Values estimated by a neural network for known or invented materials (not simulated directly)

* Ba6H2IN3 (P-3m1): ML-r²SCAN heat of formation -0.85 eV per atom
* As3Cd4Ga4PS4 (R3m): ML-r²SCAN shear modulus μ 30.9 GPa
* Ca3Al3NbSi2O14 (P321), Ga on Si's site: ML-r2SCAN with HSE06 band edges (remark: further charges may be stable) charge-state transition level (0/1−) referenced to the VBM 1.41 eV
* amorphous Al0.67Nb0.25B0.08O1.75: ML-r2SCAN with HSE06's shift (remark: a learned potential made the glass; this method failed a lab check) estimated E_Tauc 4.42 eV
* TiPt3 on Ge(001): ML-r²SCAN interfacial energy 0.54 J m⁻²
* GaHg2Ta (P4/mmm), (110) surface plane: ML-r²SCAN surface formation energy 0.64 J m⁻²
* orthorhombic CsCuO (110) on top of cubic InAs (110): ML-r2SCAN+rVV10 (remark: this method failed a lab check) W_sep 0.28 J m⁻²
* CuGe5O14Pb3 (C2/c): ML-r²SCAN estimated band-gap energy 1.75 eV
* F6PTl (P6_3/mmc), (0001) surface plane, from the bulk band edges: ML-r²SCAN VBM depth below vacuum 8.14 eV
* Ca2Co4La12Mg3Pd9 (Immm): ML-r²SCAN shear modulus μ 18.8 GPa
* Fm-3m Au(100) on Pm-3m LaAlO3(110): ML-r2SCAN+rVV10 with HSE06 band edges (remark: this method failed a lab check) electron injection barrier 1.76 eV
* In0.625Ga0.375As0.6875P0.3125/Al0.9375Ga0.0625As0.5625Sb0.4375, (001) orientation, at the in-plane lattice constant of In0.75Al0.25As: ML-HSE06 with spin–orbit coupling (remark: this method failed a lab check) CBO (Al0.9375Ga0.0625As0.5625Sb0.4375 relative to In0.625Ga0.375As0.6875P0.3125) 0.82 eV
* NaSr3Pt2Ga2 (P3m1): ML-r²SCAN estimated band-gap energy 0.00 eV
* Au2C3Zr5 (R-3m): ML-r²SCAN B0 162 GPa
* ML GaTe on a PtTe2 electrode: ML-r2SCAN+rVV10 unrelaxed interfacial cleavage energy 0.24 J m⁻²
* Ce3CuMnO9 (Fmmm): ML-r²SCAN estimated band-gap energy 0.75 eV
* Cl3SeTa (P2/c), H interstitial defect: ML-r2SCAN+rVV10 with HSE06 band edges (remark: further charges may be stable) charge-state transition level (0/1−) referenced to the VBM 1.45 eV
* amorphous Te0.58P0.16As0.13Ge0.13: ML-r2SCAN+rVV10 (remark: a learned potential made the glass) material density 5.12 g cm⁻³
* Co5Be4Al (P4/mmm): ML-r²SCAN ħω_p 5.46 eV
* Ba5AsGe4 (Immm): ML-r²SCAN room-temperature resistivity 154 micro-ohm cm
* amorphous In0.65Sn0.29Ge0.06O1.68: ML-r2SCAN+rVV10 (remark: a learned potential made the glass) material density 6.67 g cm⁻³
* tetragonal BiOCl (001) grown on stannite Ag2ZnSnS4 (001): ML-r2SCAN+rVV10 with HSE06 band edges VBO (BiOCl relative to Ag2ZnSnS4) -2.93 eV
* InP1−xSbx (x = 0.4375)/In0.5Al0.25Ga0.25As, (001) orientation, at the in-plane lattice constant of InP: ML-HSE06 with spin–orbit coupling (remark: this method failed a lab check) CBO (In0.5Al0.25Ga0.25As relative to InP0.5625Sb0.4375) -0.09 eV
* BiO5Sc2 (Pc): ML-r2SCAN, quasi-harmonic to first order average linear CTE at 300 K (r2SCAN) 6.9 ppm/K
* Si0.09375Ge0.90625/Al0.4375Ga0.5625As on GaP(001): ML-HSE06 with spin–orbit coupling (remark: this method failed a lab check) VBO (Si0.09375Ge0.90625 relative to Al0.4375Ga0.5625As) 0.83 eV
* NbOsTaW (F-43m): ML-r²SCAN B0 281 GPa
* C2F5LaN4Sr3 (Cm), V_Sr migration, ion charge: 2, path: the easiest: ML-r2SCAN on a learned potential's paths migration energy 0.97 eV
* CaLi2O4Sn (I-42m): ML-r²SCAN mh* 2.70 m_e
* In3Ni4Sc (P4/mmm): ML-r²SCAN B0 132 GPa
* TiIn2Sn (P4/mmm), (111) surface: ML-r²SCAN surface formation energy 0.46 J m⁻²
* AlLaO6SiSr (F-43m), neutral O vacancy, oxygen-rich environment: ML-r²SCAN ΔEf 6.83 eV
* La3Ba electrode on a-Al2O3: ML-r²SCAN (remark: a learned potential made the glass; this method failed a lab check) Φm,eff 3.31 eV